Estimated by a model fitted to DFT

[ML-predicted r2SCAN+rVV10] Pm-3m ZrIr3(110) on Pnma CaZrO3(100) (remark: this method failed a lab check: work of separation): work of interfacial separation = 2.43 J/m2
[ML-predicted r2SCAN+rVV10] Pm-3n Nb3Pt(111) on P-3m1 TiTe2(0001): work of interfacial separation = 2.37 J/m2